Crystal & Symmetry & Theory & C66 [GPa] \\
\hline
AuAlSe$_2$ & P2$_1$/m & ML-r²SCAN+rVV10 & 14 \\
La2CoPdP & I-4 & ML-r2SCAN meta-GGA & 30 \\
Dy$_2$SiO$_5$ & C2/c & ML-r2SCAN meta-GGA & 56 \\
Fe$_2$Ti$_6$O$_{11}$C$_2$ & Cm & ML-r2SCAN meta-GGA & 64 \\
BaY$_3$Mg$_2$Zn$_7$Ga$_2$ & Cmcm & ML-r2SCAN meta-GGA & 41 \\
La$_2$Cu$_2$In & Cmmm & ML-r2SCAN meta-GGA & 28 \\
YTe$_2$B$_2$ & P4/nmm & ML-r2SCAN meta-GGA & 55 \\
Sc$_2$PtIn$_8$ & P4/mmm & ML-r2SCAN meta-GGA & 24 \\
BaAg$_2$SnTeSe$_3$ & P1 & ML-r²SCAN+rVV10 & 14 \\
BaCaPN$_3$ & Cmce & ML-r2SCAN meta-GGA & 41 \\
CuNi$_6$MnO$_8$ & P4/mmm & ML-r²SCAN+U & 98 \\
Sr$_2$PbIrO$_6$ & I4/m & ML-r²SCAN+U & 42 \\